Q: What does ML-HSE06+SOC give for the Al$_{0.875}$Ga$_{0.125}$Sb/GaSb interface, strained to GaSb (001) (remark: this method failed a lab check)?
A: The band offset CBM(GaSb) − CBM(Al$_{0.875}$Ga$_{0.125}$Sb) is -0.4 eV.

Q: What does ML-r2SCAN+U give for triclinic Li$_{6}$Ca$_{9}$Mg$_{2}$Mn$_{2}$Ga$_{7}$O$_{36}$ (#2)?
A: The shear modulus μ is 63 GPa.

Task: estimate the ML-r2SCAN result for amorphous Hf$_{0.84}$Y$_{0.11}$Si$_{0.05}$O$_{0.91}$N$_{0.69}$ (remark: a learned potential made the glass).
Answer: total dielectric constant (electronic + ionic) 23

Task: estimate the ML-r2SCAN+U result for orthorhombic NiMn$_{6}$O$_{12}$ (nickel manganese oxide) (#41).
Answer: hole mass 5 mₑ